Learned estimates of DFT results (not simulated directly)

* InxGa1−xN (x = 0.1875)/MgxZn1−xO (x = 0.0625) heterostructure, pseudomorphic on Al0.4375Ga0.5625N(0001): ML-HSE06 + SOC (remark: this method failed a lab check) conduction band step from In0.1875Ga0.8125N to Mg0.0625Zn0.9375O 0.26 eV
* InxGa1−xAs (x = 0.125)/ZnS0.5Se0.4375Te0.0625 heterostructure, pseudomorphic on In0.6875Al0.3125P(110): ML-HSE06 + SOC (remark: this method failed a lab check) conduction band step from In0.125Ga0.875As to ZnS0.5Se0.4375Te0.0625 0.24 eV